{"formula": "AlCoLa", "sg": "R3m", "xc": "ML-DFT (r2SCAN)", "energy of formation [eV/atom]": -0.24}
{"formula": "F-43m CuI(100) on F-43m GaAs(100)", "xc": "ML-r2SCAN+rVV10 with HSE06 band edges", "valence offset (film less substrate) [eV]": 0.01}